Surrogate-model predictions

ML-r²SCAN+rVV10 gives the fcc copper(110)/orthorhombic Pt2Ge3(100) interface a work of separation of 2.85 J/m².
ML-r²SCAN+rVV10 gives the rhombohedral RbTmS2(0001)/cubic indium phosphide (111)A interface a work of separation of 0.31 J/m².
ML-r²SCAN+rVV10 predicts that P6/mmm VB2(10-11) on P6/mmm ThNi2(10-11) has a work of separation of 3.32 J/m².
ML-r²SCAN+rVV10 predicts that the trigonal discandium carbide (01-11)/bcc niobium(110) interface has a work of separation of 2.99 J/m².
ML-r²SCAN+rVV10 gives titanium aluminide (101) on a MoN-terminated molybdenum mononitride (11−20) substrate (remark: this method has passed no lab check, and failed one on pairs that react) a work of separation of 4.23 J/m².
ML-r²SCAN+rVV10 gives the CsCl-type NdZn(100)/orthorhombic Y3TaO7(010) interface (remark: this method failed a lab check: work of separation) a work of separation of 1.4 J/m².
ML-r²SCAN+rVV10 predicts that C2/m Ni3Sn4(100) on P6/mmm YSi2(10-10) has a work of separation of 2.65 J/m².
ML-r²SCAN+rVV10 gives the rhombohedral lithium cobalt oxide (10-14)/rock-salt lithium fluoride (100) interface a work of separation of 1.54 J/m².
ML-r²SCAN+rVV10 predicts that P-4m2 InGaSb2(001) [zincblende (100)] on F-43m ZnTe(100) has a work of separation of 0.87 J/m².
ML-r²SCAN+rVV10 predicts that Fm-3m Ni(100) on R-3 BaSnF6(01-12) (remark: this method failed a lab check: work of separation) has a work of separation of 0.67 J/m².
ML-r²SCAN+rVV10 predicts that the zircon-type calcium chromate (100)/rhombohedral RbHoSe2(0001) interface has a work of separation of 0.33 J/m².
ML-r²SCAN+rVV10 predicts that Cu3Au(111) on Al2O3(01−12) (corundum structure) (remark: this method failed a lab check: a work of adhesion's change between two substrates) has a work of separation of 1.23 J/m².
ML-r²SCAN+rVV10 predicts that P2/c InNbO4(11-1) on P-421m BaS3(001) has a work of separation of 0.68 J/m².
ML-r²SCAN+rVV10 gives the body-centered tetragonal indium(101)/monoclinic Lu2WO6(001) interface (remark: this method failed a lab check: work of separation) a work of separation of 0.77 J/m².
ML-r²SCAN+rVV10 predicts that copper(001) on a palladium silicide (0001) substrate (remark: this method has passed no lab check, and failed one on pairs that react) has a work of separation of 2.85 J/m².
ML-r²SCAN+rVV10 gives P42/n Hf3Ge(100) on Fm-3m ZrB12(100) a work of separation of 5.31 J/m².
ML-r²SCAN+rVV10 predicts that the cubic erbium antimonide (100)/hexagonal tungsten carbide (10-10) interface has a work of separation of 2.08 J/m².
ML-r²SCAN+rVV10 predicts that the cubic tantalum carbide (100)/tetragonal Ba2ZnN2(001) interface (remark: this method failed a lab check: work of separation) has a work of separation of 1.07 J/m².
ML-r²SCAN+rVV10 gives the cubic Laves phase NdPt2(111)/B2 ErMg(110) interface a work of separation of 2.93 J/m².
ML-r²SCAN+rVV10 gives the orthorhombic palladium monosilicide (111)/face-centered cubic nickel(100) interface a work of separation of 4.66 J/m².
ML-r²SCAN+rVV10 predicts that the hexagonal vanadium aluminum carbide (0001)/hexagonal lanthanum(0001) interface has a work of separation of 3.14 J/m².
ML-r²SCAN+rVV10 gives the cubic LaRh2(100)/monoclinic lanthanum disilicate (011) interface (remark: this method failed a lab check: work of separation) a work of separation of 2.03 J/m².
ML-r²SCAN+rVV10 gives the cubic niobium monoxide (100)/hexagonal Zr5Ge3(10-10) interface a work of separation of 3.44 J/m².
ML-r²SCAN+rVV10 gives P63/mmc Zn(0001) on R-3c AlF3(0001) (remark: this method failed a lab check: work of separation) a work of separation of 0.23 J/m².